crystal	symmetry	system	method	result
triclinic As3La2S9Sc	#2	-	ML-DFT-r2SCAN	isotopically pure average lattice thermal conductivity at room temperature (r2SCAN, BTE) 0.96 W m-1 K-1
orthorhombic CaMg2Ti2O7·H2O	#41	at a temperature of 300 K	ML-DFT-r2SCAN	phonon thermal conductivity of the isotopically pure crystal 5.1 W m-1 K-1
SrGeSe3	Pnma	at 300 K	ML-r2SCAN+rVV10	phonon thermal conductivity of the isotopically pure crystal 1.26 W m-1 K-1
trigonal CoLaO6Se	#149	at a temperature of 300 K	ML-r2SCAN+U	phonon thermal conductivity of the isotopically pure crystal 10.3 W m-1 K-1
tetragonal GeLi2MgTe4	#121	-	ML-DFT-r2SCAN	isotopically pure average lattice thermal conductivity at room temperature (r2SCAN, BTE) 4.2 W m-1 K-1
orthorhombic Mg3Se12Tl4Y2	#74	-	ML-r2SCAN+rVV10	isotopically pure average lattice thermal conductivity at room temperature (r2SCAN, BTE) 0.92 W m-1 K-1
hexagonal Ba4NbO12Te3	#174	at a temperature of 300 K	ML-DFT-r2SCAN	phonon thermal conductivity of the isotopically pure crystal 1.04 W m-1 K-1
tetragonal Al2As4GeHg	#121	-	ML-DFT-r2SCAN	isotopically pure average lattice thermal conductivity at room temperature (r2SCAN, BTE) 6.5 W m-1 K-1